Estimated by a model fitted to DFT

compound & method & remark & work of separation W$_{sep}$ [J m-2] \\
\hline
Pm-3m TmTl(111) on P41212 Ti5Si4(100) & ML-estimated r²SCAN+rVV10 & - & 2.6 \\
P42/mnm V8N(110) on Pm-3m CsAu(100) & ML-estimated r²SCAN+rVV10 & this method failed a lab check: work of separation & 1.8 \\